Estimates for ideal, clean interfaces

Ta<sub>2</sub>C (01−12) covered by Ir (111) by ML-estimated r2SCAN+rVV10 (remark: this method has passed no lab check, and failed one on pairs that react) -> work of separation 4.77 J/m²
PrMg (100) [Pm-3m]/ZrRu (111) [Pm-3m] by ML-estimated r2SCAN+rVV10 -> work of separation 3.45 J/m²
Pnma NiGe(101) on P4/mmm FePt(100) by ML-estimated r2SCAN+rVV10 -> work of separation 3.66 J/m²
Sr<sub>2</sub>Ge (010) [Pnma]/GaPO<sub>4</sub> (0001) [P3<sub>1</sub>21] by ML-estimated r2SCAN+rVV10 -> work of separation 2.79 J/m²
Ra (100) [Im-3m]/HfB<sub>2</sub> (11-20) [P6/mmm] by ML-estimated r2SCAN+rVV10 -> work of separation 1.96 J/m²
Ta<sub>2</sub>B (001) [I4/mcm]/VN (100) [Fm-3m] by ML-estimated r2SCAN+rVV10 -> work of separation 4.14 J/m²
Pm-3n V3Sn(100) on P6/mmm ScB2(11-20) by ML-estimated r2SCAN+rVV10 -> work of separation 4.09 J/m²
MoS<sub>2</sub> (0001) [P6<sub>3</sub>/mmc]/AlPO<sub>4</sub> (10-10) [P3<sub>1</sub>21] by ML-estimated r2SCAN+rVV10 -> work of separation 0.21 J/m²